Estimated by a model fitted to DFT

Calculations on substitutional B on the Ga site with K substituting for Ga as its nearest neighbour in wurtzite GaN with ML-predicted HSE06 yield a charge-conserving binding energy for B_Ga(0) + K_Ga(0) → B_Ga–K_Ga(0) of 1.22 eV.